Machine-learning estimates, not calculations

Ti₉Se₂ (100) (Pbam) deposited on HfO₂ (001) (Pbca)
functional: surrogate r2SCAN+rVV10
remark: this method failed a lab check: work of separation
work of separation: 2.7 J/m2

Tl (0001) bonded to B-terminated VB₂ (0001)
functional: surrogate r2SCAN+rVV10
remark: this method has passed no lab check, and failed one on pairs that react
work of separation: 1.58 J/m2

Rh (111) bonded to ZrSi₂ (001)
functional: surrogate r2SCAN+rVV10
remark: this method has passed no lab check, and failed one on pairs that react
work of separation: 4.49 J/m2

Pnma Sr3SiO(100) on P42/mnm MgTa2O6(101)
functional: surrogate r2SCAN+rVV10
work of separation: 0.95 J/m2

V₃Sb (110) (Pm3̄n) deposited on Ni₂Si (100) (Pnma)
functional: surrogate r2SCAN+rVV10
work of separation: 5.12 J/m2

I4/mmm WSi2(001) on P63/mcm Sc5Ge3(10-10)
functional: surrogate r2SCAN+rVV10
work of separation: 3.52 J/m2

Pnma Ni2Ge(100) on P63/mmc Re(10-10)
functional: surrogate r2SCAN+rVV10
work of separation: 4 J/m2

Pt(111) on TiN(110) (rock salt structure)
functional: surrogate r2SCAN+rVV10
remark: this method has passed no lab check, and failed one on pairs that react
work of separation: 4.02 J/m2

PtGe (011) (Pnma) deposited on PdGe (011) (Pnma)
functional: surrogate r2SCAN+rVV10
work of separation: 2.52 J/m2

Pm-3m TiTc(110) on P63/mmc Mo2GaC(10-10)
functional: surrogate r2SCAN+rVV10
work of separation: 3.9 J/m2

CdCl₂ (0001) (R3̄m) deposited on RuSb₂ (010) (Pnnm)
functional: surrogate r2SCAN+rVV10
work of separation: 0.26 J/m2

La (0001) (P6₃/mmc) deposited on RuAl (111) (Pm3̄m)
functional: surrogate r2SCAN+rVV10
work of separation: 4.36 J/m2